trigonal MgI2 (0001)/orthorhombic SrH2 (001) interface by ML-r2SCAN+rVV10 (remark: this method failed a lab check) → work of separation 0.21 J/m²